Machine-learning estimates, not calculations

crystal & theory & remark & work of separation [J/m²] \\
\hline
F-43m ZnSe(110) on Pnma SnS(100) & estimated r2SCAN+rVV10 & - & 0.3 \\
Fm$\bar{3}$m NbN(100)/Fm$\bar{3}$m K$_{2}$S(110) & estimated r2SCAN+rVV10 & this method failed a lab check: work of separation & 0.6 \\
Fd-3m YRh2(100) on P63/mmc Mo2GaC(0001) & estimated r2SCAN+rVV10 & - & 4.2 \\
Fm$\bar{3}$m DyH$_{2}$(110)/Pm$\bar{3}$m Sc$_{3}$InN(110) & estimated r2SCAN+rVV10 & - & 1.7 \\
Pm-3m YZn(110) on F-43m BN(100) & estimated r2SCAN+rVV10 & this method failed a lab check: work of separation & 3 \\
Pm-3m FeCo(110) on P42/mnm RuIn3(101) & estimated r2SCAN+rVV10 & this method failed a lab check: work of separation & 2.6 \\
P4$_{2}$/mnm TaO$_{2}$(100)/Pm$\bar{3}$n Mo$_{3}$Si(100) & estimated r2SCAN+rVV10 & - & 2.7 \\
P6$_{3}$/mmc Re(0001)/P6$_{3}$/mmc NbSe$_{2}$(0001) & estimated r2SCAN+rVV10 & - & 2 \\
P6$_{3}$/mcm Y$_{5}$Si$_{3}$(0001)/P4/mmm FeNi(101) & estimated r2SCAN+rVV10 & - & 3.1 \\
P6$_{3}$/mmc Zn(0001)/P6$_{3}$/mmc Tm(0001) & estimated r2SCAN+rVV10 & - & 2.6 \\
Immm V$_{3}$B$_{4}$(001)/Fm$\bar{3}$m TbAs(100) & estimated r2SCAN+rVV10 & - & 3 \\
Ag(111) on Pd2Si(0001) (Fe2P structure) & estimated r2SCAN+rVV10 & this method has passed no lab check, and failed one on pairs that react & 2.3 \\
P$\bar{3}$m1 Pr$_{2}$O$_{2}$S(0001)/P6$_{3}$/mmc Al$_{5}$C$_{3}$N(0001) & estimated r2SCAN+rVV10 & - & 0.8 \\
Im$\bar{3}$m W(110)/C2/c NdB$_{3}$O$_{6}$(10$\bar{1}$) & estimated r2SCAN+rVV10 & this method failed a lab check: work of separation & 1.4 \\
I4/mcm TlInTe2(110) on Cmcm BaZnOS(010) & estimated r2SCAN+rVV10 & - & 0.4 \\
P6/mmm YB$_{2}$(10$\bar{1}$0)/P6$_{3}$/mmc Ti$_{2}$AlN(0001) & estimated r2SCAN+rVV10 & - & 5.8 \\
Ir(001)/rock salt-type KBr(001) & estimated r2SCAN+rVV10 & this method failed a lab check: a work of adhesion's change between two substrates & 0.6 \\
Pm$\bar{3}$m ThRh$_{3}$(100)/Pm$\bar{3}$m PaIr$_{3}$(100) & estimated r2SCAN+rVV10 & - & 6 \\
Pm$\bar{3}$n Nb$_{3}$Ge(100)/Fm$\bar{3}$m Al(100) & estimated r2SCAN+rVV10 & - & 3.8 \\
Ni(001)/SiO$_{2}$(001) (α-cristobalite type) & estimated r2SCAN+rVV10 & this method failed a lab check: a work of adhesion's change between two substrates & 2.1 \\
Fm$\bar{3}$m Ir(110)/P6$_{3}$/mmc BaAgP(0001) & estimated r2SCAN+rVV10 & this method failed a lab check: work of separation & 1.4 \\
Ca(001) on Ni2B(101) (CuAl2 structure) & estimated r2SCAN+rVV10 & this method has passed no lab check, and failed one on pairs that react & 2.8 \\
P$\bar{3}$m1 PtSe$_{2}$(0001)/P2$_{1}$3 CoSi(111) & estimated r2SCAN+rVV10 & - & 2.2 \\
P4/mcc TaTe$_{4}$(100)/Fm$\bar{3}$m NiO(100) & estimated r2SCAN+rVV10 & this method failed a lab check: work of separation & 0.7 \\
Fd-3m NdMg2(111) on Fm-3m K2PdCl6(111) & estimated r2SCAN+rVV10 & this method failed a lab check: work of separation & 2.5 \\
Pm-3m YMg(111) on P-3m1 SrMg2Sb2(0001) & estimated r2SCAN+rVV10 & this method failed a lab check: work of separation & 1.6 \\
P$\bar{6}$m2 MoP(0001)/I$\bar{4}$2d SiO$_{2}$(101) & estimated r2SCAN+rVV10 & this method failed a lab check: work of separation & 2.7 \\
P4/nmm LaOCl(001)/P4/nmm BaZrN$_{2}$(001) & estimated r2SCAN+rVV10 & - & 0.5 \\
Pm$\bar{3}$m CsAu(100)/Pca2$_{1}$ PtGeSe(100) & estimated r2SCAN+rVV10 & - & 1.1 \\
Fm$\bar{3}$m Ni(110)/I4/mmm ZrH$_{2}$(101) & estimated r2SCAN+rVV10 & - & 3.3 \\
P6$_{3}$/mmc Tc(0001)/P4/mcc NbTe$_{4}$(110) & estimated r2SCAN+rVV10 & - & 1.9 \\
Cmcm NiB(110)/P2$_{1}$/m TaSe$_{3}$(001) & estimated r2SCAN+rVV10 & - & 1.4 \\